Machine-learning estimates:

Formula, Symmetry, Case, Method, Remark, Result
Sr3Cu2Fe2O5Te2, #139, -, ML-DFT-r2SCAN, without LO-TO splitting, ω_max(Γ) 656 cm^-1
Y3GdGa4, P4/mmm, "Ga migration by the interstitial mechanism, path: the easiest", ML-r²SCAN on a learned potential's paths, -, activation energy for migration 0.4 eV
"glassy In-Zr-O-N (cation ratio In:Zr = 88:12, N/(N+O) = 0.76)", -, -, ML-r²SCAN+rVV10, a learned potential made the glass, density (d) 6.7 g/cm³
Y5Ag2Sb, I4/mcm, -, ML-r²SCAN+rVV10, -, incompressibility 64 GPa
BaSn3O4, #166, -, ML-DFT-HSE06, -, estimated band gap 1.7 eV
amorphous Ga16Ge18As11Te14Se41, -, -, ML-r²SCAN+D3, a learned potential made the glass, estimated E_gap (excl. tail states) 1.5 eV
SrScO2F, #123, -, ML-DFT-r2SCAN, -, static k value 45
Li4RhSnO6, #5, "(30-1) surface, from the bulk band edges", ML-DFT-r2SCAN, -, valence band maximum below the vacuum level 5.0 eV